Surrogate-model predictions

[estimated r2SCAN+rVV10] RbH(110) with a NiSi(111) overlayer (remark: this method failed a lab check: work of separation): work of interfacial separation = 1.6 J m⁻²
[estimated r2SCAN+rVV10] Ta4AlC3(0001) with a NbAs(001) overlayer: work of interfacial separation = 4.53 J m⁻²